Predictions of a model fitted to DFT for materials that may not exist.

| compound | space group | method | shear modulus μ [GPa] |
|---|---|---|---|
| tetragonal intermetallic Mg6IrIn3 | P4/mmm | ML-r²SCAN+rVV10 | 25.3 |